Surrogate-model predictions

| compound | symmetry | system | functional | remark | result |
|---|---|---|---|---|---|
| beta-Ga2O3 | C2/m | Sr-on-Ga substitution next to a single Sb atom replacing Ga | estimated HSE06 | - | binding energy (positive if they attract) (Fermi level at the conduction band's bottom) 0.15 eV |
| SiC | P63mc | In(i)^-1, 4H | ML-HSE06 | - | activation energy for migration 1.68 eV |
| monoclinic HfO2 | - | Na at a Hf site paired with Sn in place of one Hf atom | ML-estimated HSE06 | shallow levels aren't counted | ε(0/-1) above the valence band maximum 0.85 eV |
| α-quartz SiO2 | P3221 | Cu on the Si site next to a F_i interstitial | ML-HSE06 | - | energy released by the reaction Cu_Si(-1) + F_i(-1) → Cu_Si–F_i(-2) 0.31 eV |
| InGaZnO4 | P2/m | Sr-on-Zn substitution as a nearest neighbour of a single Ge atom replacing In, an ordered alloy | surrogate HSE06 | - | complex binding energy for total charge +1 0.21 eV |
| BN | - | Be(B) diffusing via V(B) [-4], zinc-blende | estimated HSE06 | - | migration barrier 2.96 eV |
| silicon | - | substitutional Li on the Si sublattice diffusing with a Si vacancy, q = +1 | estimated HSE06 | - | migration energy 1.36 eV |
| C | Fd-3m | interstitial Ag diffusion, diamond-cubic, charge -1 | ML-predicted r2SCAN | - | hopping barrier for long-range diffusion 5.17 eV |
| CuAu-I ordered InGaAs2 | P-4m2 | Mg_In-Nb_In pair, an ordered alloy | ML-estimated HSE06 | - | E_B (neutral) 0.5 eV |
| θ-Al2O3 | - | substitutional F on the O site in the first coordination shell of an interstitial Cu atom | ML-estimated HSE06 | - | pair binding energy at total charge -2 1.09 eV |
| HfZrO4 | Pc | Ti substituting for Zr adjacent to a single La atom replacing Zr, an ordered alloy | ML-predicted HSE06 | - | fixed-charge binding energy for La_Zr(0) + Ti_Zr(+1) → La_Zr–Ti_Zr(+1) 0.44 eV |
| diamond-cubic Ge | Fd-3m | Ga atom occupying a Ge site next to Sb substituting for Ge | ML-predicted HSE06 | - | energy released by the reaction Ga_Ge(-1) + Sb_Ge(+1) → Ga_Ge–Sb_Ge(0) 0.44 eV |
| wurtzite AlN | P63mc | Ca at an Al site next to interstitial Cr | ML-predicted HSE06 | shallow levels aren't counted | ε(+3/+2) referenced to the valence band edge 0.14 eV |
| hafnon, HfSiO4 | - | B_Si-Ba_Si complex | estimated HSE06 | shallow levels aren't counted | ε(-2/-3) referenced to the valence band edge 3.45 eV |
| monoclinic ZrO2 | P21/c | nearest-neighbour pair of a single W atom replacing Zr and Ga on the Zr sublattice | ML-predicted HSE06 | - | defect-pair binding energy for Ga_Zr(-1) + W_Zr(+1) → Ga_Zr–W_Zr(0) 0.42 eV |
| 2H-MoS2 | P63/mmc | first-neighbour pair formed by substitutional Ge on the Mo site and substitutional Al on the Mo site | ML-HSE06 | - | binding energy associated with Al_Mo(-1) + Ge_Mo(-1) → Al_Mo–Ge_Mo(-2) 0.04 eV |
| hexagonal La2O3 | - | S_O-V_O complex | ML-predicted HSE06 | - | E_B (neutral) 0.17 eV |